## junction between Cd0.9375Zn0.0625Se and GaSb0.875As0.125 (substrate: GaSb(001))
ML-HSE06 + spin-orbit coupling results
remark: this method failed a lab check
ΔEc (GaAs0.125Sb0.875 relative to Zn0.0625Cd0.9375Se): 0.45 eV

## InAs0.9375P0.0625/Hg0.375Mg0.625Se on InP(110)
ML-HSE06 + spin-orbit coupling results
remark: this method failed a lab check
ΔEc (Hg0.375Mg0.625Se relative to InAs0.9375P0.0625): 0.24 eV

## junction between In0.0625Al0.5Ga0.4375As and GaAs (substrate: GaAs(110))
ML-HSE06 + spin-orbit coupling results
remark: this method failed a lab check
ΔEc (GaAs relative to In0.0625Al0.5Ga0.4375As): -0.32 eV

## junction between GaAs and Ga0.6875Al0.3125P (substrate: AlAs(001))
ML-HSE06 + spin-orbit coupling results
remark: this method failed a lab check
ΔEc (Al0.3125Ga0.6875P relative to GaAs): -0.02 eV

## junction between Ge0.125Si0.875 and Sn0.09375Si0.90625 (substrate: Si0.25Ge0.75(001))
ML-HSE06 + spin-orbit coupling results
remark: this method failed a lab check
ΔEc (Si0.90625Sn0.09375 relative to Si0.875Ge0.125): 0.12 eV

## junction between InAs and In0.5625Al0.4375As0.5625Sb0.4375 (substrate: Al0.1875Ga0.8125Sb(001))
ML-HSE06 + spin-orbit coupling results
remark: this method failed a lab check
ΔEc (In0.5625Al0.4375As0.5625Sb0.4375 relative to InAs): 0.76 eV

## junction between Al0.5625Ga0.4375As0.4375Sb0.5625 and InP0.5625As0.4375 (substrate: InAs(001))
ML-HSE06 + spin-orbit coupling results
remark: this method failed a lab check
ΔEc (InAs0.4375P0.5625 relative to Al0.5625Ga0.4375As0.4375Sb0.5625): -0.82 eV

## junction between Ga0.5Al0.5P and GaP0.9375As0.0625 (substrate: GaAs(001))
ML-HSE06 + spin-orbit coupling results
remark: this method failed a lab check
ΔEc (GaAs0.0625P0.9375 relative to Al0.5Ga0.5P): 0.14 eV

## junction between Al0.75In0.25P and InP0.8125As0.1875 (substrate: GaAs(001))
ML-HSE06 + spin-orbit coupling results
remark: this method failed a lab check
ΔEc (InAs0.1875P0.8125 relative to In0.25Al0.75P): -0.20 eV

## junction between Ga0.5In0.5As and Ga0.875Al0.125P (substrate: GaAs(001))
ML-HSE06 + spin-orbit coupling results
remark: this method failed a lab check
ΔEc (Al0.125Ga0.875P relative to In0.5Ga0.5As): 0.37 eV

## junction between AlSb and In0.9375Al0.0625As0.5P0.5 (substrate: ZnTe(001))
ML-HSE06 + spin-orbit coupling results
remark: this method failed a lab check
ΔEc (In0.9375Al0.0625As0.5P0.5 relative to AlSb): -1.05 eV

## GaAs/In0.4375Al0.25Ga0.3125P on InP(001)
ML-HSE06 + spin-orbit coupling results
remark: this method failed a lab check
ΔEc (In0.4375Al0.25Ga0.3125P relative to GaAs): 0.45 eV